Machine-learning estimates, not calculations

- monoclinic HfO2, Mo on Hf's site next to Sn on Hf's site: estimated HSE06 binding energy (positive if they attract) (Mo_Hf(+1) + Sn_Hf(0) → Mo_Hf–Sn_Hf(+1)) 0.07 eV
- sinoite (Si2N2O), nearest-neighbour pair of a single H interstitial and Sb occupying one Si site: ML-predicted HSE06 (remark: shallow levels aren't counted) thermodynamic 0/-2 level above the valence band 5.19 eV
- Y2O3, Ar in interstitial configuration in the 0 charge state, bixbyite: ML-predicted r2SCAN migration barrier 1.26 eV
- bromellite (BeO), 1NN complex of substitutional Cl on the O site with substitutional Lu on the Be site: ML-HSE06 binding energy of the neutral pair 3.13 eV